- a-Hf–Pb–Ga–O (17.9 at.% Hf, 12.9 at.% Pb, 8.2 at.% Ga and 61 at.% O): ML-r²SCAN (remark: a learned potential made the glass) low-frequency dielectric constant 19.2
- a-Te–Al–Pb–Bi–O (16.7 at.% Te, 9.1 at.% Al, 6.8 at.% Pb, 5.3 at.% Bi and 62 at.% O): ML-r²SCAN (remark: a learned potential made the glass) low-frequency dielectric constant 17.1